Estimates, from a fitted model

For each compound: ML-estimated thermal conductivity [W/mK]; ML-estimated volume per atom [Å³]; ML-estimated bulk modulus [GPa]; ML-estimated enthalpy of formation [eV/atom]; ML-estimated shear modulus μ [GPa]
Os3Cl8: 3.39, 22.3, 25, -0.50, 13
Cu3NbS3.61Se0.39: 2.97, 20.4, 44, -0.70, 26
MgSi0.4Ge0.6N2Yb0.02O0.03: 11.9, 11.34, 170, -1.1, 100
Al3Pb2S2: 9.5, 24.0, 49, -0.54, 19
tungsten(IV) fluoride: 3.84, 13.07, 34, -2.4, 23
IrZrAs: 5.4, 16.68, 190, -1.0, 80
CoP1.4Sb0.6: 12.6, 15.10, 150, -0.39, 110
FeDy6Ge2Se14: 0.86, 23.5, 60, -1.5, 27
TmPtP2 (Cmme): 10.2, 17.33, 140, -1.1, 59
Ba0.03Pb0.97F2 (#225): 1.15, 17.76, 60, -2.4, 23
SrRb4Si3O9: 1.13, 17.16, 53, -2.9, 27
CoNb0.2Pt1.8: 25.6, 14.01, 260, -0.21, 90
CeSbSe2S: 0.61, 26.2, 52, -1.3, 23
AgCs0.15Tl0.85I2: 0.195, 34.8, 16, -0.56, 7.8
Sc1.09Yb0.91Si2O7: 5.0, 11.99, 160, -3.5, 70
Cu4DySb2: 13.8, 17.69, 90, -0.36, 33
Bi2Zn2Sm: 3.13, 26.9, 52, -0.44, 23
Br2F3: 1.21, 19.60, 11, -0.76, 6.7
ZnKTe2: 2.17, 32.5, 21, -0.76, 11
In3AsSe3: 1.50, 28.4, 31, -0.57, 16
Bi2FeLu6: 2.20, 25.8, 66, -0.52, 33
Al0.91B0.09N: 14.9, 10.16, 220, -1.6, 130
Al0.8In0.2F3: 6.6, 11.62, 33, -3.7, 52
In1.6Y0.4O3: 6.7, 13.21, 170, -2.3, 63